Machine-learning estimates, not calculations

compound  method  remark  work of separation [J/m²]
I41/amd Mo2N(101) on Pm-3m LaMg(100)  estimated r2SCAN+rVV10  -  3.33
Pd$_2$Ge(10$\bar{1}$0)/sodium(110) interface  estimated r2SCAN+rVV10  -  1.66
Ti$_3$AlC(110)/hafnium trisulfide (001) interface  estimated r2SCAN+rVV10  this method failed a lab check: work of separation  4.02
Pm-3m K3AuO(110) on Pa-3 ZnSe2(110)  estimated r2SCAN+rVV10  -  1.05
lanthanum(001)–B-terminated aluminium diboride-structured vanadium diboride (0001) interface  estimated r2SCAN+rVV10  this method has passed no lab check, and failed one on pairs that react  4.02
Zr$_3$AlN(001)/B$_{13}$C$_2$(01$\bar{1}$2) interface  estimated r2SCAN+rVV10  -  4.14
trititanium aluminide (0001)/sodium phosphide (10$\bar{1}$0) interface  estimated r2SCAN+rVV10  this method failed a lab check: work of separation  1.34
NdPt$_2$(110)/gadolinium scandate (001) interface  estimated r2SCAN+rVV10  this method failed a lab check: work of separation  1.96
iron platinum (100)/Sr$_2$Sn(001) interface  estimated r2SCAN+rVV10  this method failed a lab check: work of separation  2.3
lanthanum monoselenide (100)/PdGa(100) interface  estimated r2SCAN+rVV10  -  1.6
rubidium bromide (100)/indium monoselenide (0001) [P6$_3$/mmc] interface  estimated r2SCAN+rVV10  -  0.19
SrHg(100)/VRh$_3$(100) interface  estimated r2SCAN+rVV10  -  3.03
gallium antimonide (110)/LiAlSi(110) interface  estimated r2SCAN+rVV10  -  1.68
LiPd(10$\bar{1}$1)/Hf$_3$Si$_2$(100) interface  estimated r2SCAN+rVV10  -  3.03
thallium(0001)–δ-MoN-structured molybdenum mononitride (10$\bar{1}$1) interface  estimated r2SCAN+rVV10  this method has passed no lab check, and failed one on pairs that react  1.58
lithium peroxide (0001)/aluminum nitride (0001)B interface  estimated r2SCAN+rVV10  -  2.54